# Properties predicted by machine learning

Rb2PtSb2 (space group Cmcm)
functional: ML-r²SCAN
electronic permittivity: 9

Pb2Al6Ca2O13 (space group I-43m, #217)
functional: ML-r²SCAN
electronic permittivity: 3.1

NaRbSO4 (space group P31c, #159)
functional: ML-HSE06
electronic permittivity: 2.1

MoNb2TiO10 (space group P2/m, #10)
functional: ML-r²SCAN
electronic permittivity: 5.3

FeZn4SbO8 (space group Cmmm, #65)
functional: ML-HSE06
electronic permittivity: 4.2

Cd2MgHo2S6 (space group Cm, #8)
functional: ML-HSE06
electronic permittivity: 5.5

Ba2NF (space group Fd-3m, #227)
functional: ML-HSE06
electronic permittivity: 4.5

W2SrO6 (space group C2/m, #12)
functional: ML-r2SCANh
electronic permittivity: 4.2

ZrLu6O11 (space group Cmc21, #36)
functional: ML-PBE0
electronic permittivity: 3.7

Na16Se3S3O2 (space group C2, #5)
functional: ML-r²SCAN
electronic permittivity by r2SCAN: 3.5

FeMnO3 (space group C2/m, #12)
functional: ML-r2SCAN+U and HSE06
electronic permittivity: 5.6

Pb5P3O12Cl (space group P21, #4)
functional: ML-HSE06
electronic permittivity: 3.7